Estimates, from a fitted model

ML-estimated heat conductivity [W/(m K)]
CoGaO is 15
Cs0.8Ag0.2I is 0.44
CeKO2 is 3.0
Ca1.008Mg0.984Fe0.005Mn0.003C1.98N0.02O6 is 6.1
YTiAu is 6.9
LiMnN is 9
GeNiZr is 6.7
Cr0.8CuSn1.2S4 is 1.2
Nb4SnTe4 is 1.3
P8Yb5 is 3.2
Eu2O11Se4 is 2.2
Li3SbSe3 (No. 62) is 0.9
Eu2Ge2Se7 is 1.0
Ag7In3As6 is 13
La2Zr2O6.9F0.1 is 1.9
InOFe2 is 6.5
CaMgSi1.8Ge0.2O6 is 4.5
SrTe3Zr is 0.68
GdGe2InO7 is 3.9
Ba2YCoO5 is 1.9
MnCoB2O5 is 4.4
NiPtSn is 20
TiCoP (F-43m) is 14
As3O2Sn is 3.2
RbInSBr2 is 0.65
K6Nd6S29Ta2Zr6 is 1.1
CsPb2Br4.2Cl0.8 is 0.29
YbBr2.9Cl0.1 is 0.9
Na2O3Ti is 2.9
CaCl12I6Sb4 is 0.48
LiBiSeO (P4/nmm) is 1.1
Li3RhS3.6Se0.4 is 2.0